Values estimated by a neural network for real and hypothetical materials:

- orthorhombic CaPtIn<sub>2</sub> (space group #63): ML-DFT-r2SCAN incompressibility 73 GPa
- AlAs<sub>1−x</sub>Sb<sub>x</sub> (x = 0.4375)/GaAs<sub>1−x</sub>P<sub>x</sub> (x = 0.6875) heterojunction, coherently strained to (001)-oriented GaAs<sub>0.3125</sub>P<sub>0.6875</sub>: ML-HSE06+SOC (remark: this method failed a lab check) CBO (GaAs<sub>0.3125</sub>P<sub>0.6875</sub> relative to AlAs<sub>0.5625</sub>Sb<sub>0.4375</sub>) 0.62 eV
- SrCa8MgSi4Ni2 (space group P1): ML-r2SCAN, quasi-harmonic to first order α<sub>V</sub>/3 at 300 K (r2SCAN) 14.7 ×10⁻⁶ K⁻¹
- amorphous Se<sub>41</sub>As<sub>35</sub>Te<sub>18</sub>Si<sub>6</sub>: ML-r2SCAN+D3 (remark: a learned potential made the glass) predicted bandgap without tail states 1.49 eV
- triclinic Bi<sub>2</sub>SnTe<sub>4</sub> (space group #1): ML-r2SCAN and r2SCAN+rVV10 electronic part of the relative permittivity (ε<sub>el</sub>) 27.5
- triclinic Cd<sub>7</sub>InP<sub>16</sub> (space group #1), (112) facet: ML-r2SCAN+rVV10 specific surface energy 0.70 J/m2
- SbPO4 (space group P21/m), Ge on Sb's site, in the growth that favours it most: ML-r2SCAN+rVV10 with HSE06 band edges (remark: further charges may be stable) energy of defect formation with the Fermi level at the gap centre 0.91 eV
- amorphous B56Al44 oxide: ML-DFT-r2SCAN (remark: a learned potential made the glass) low-frequency dielectric constant 5.46